Surrogate-model predictions

1. TiSi2(111) [Fddd] on monoclinic AlNbO4(20-1): ML-r2SCAN+rVV10 (remark: this method failed a lab check: work of separation) work of separation 0.5 J/m²
2. tetragonal Nb3B2(110) on cubic ScNi2(100): ML-r2SCAN+rVV10 work of separation 4.2 J/m²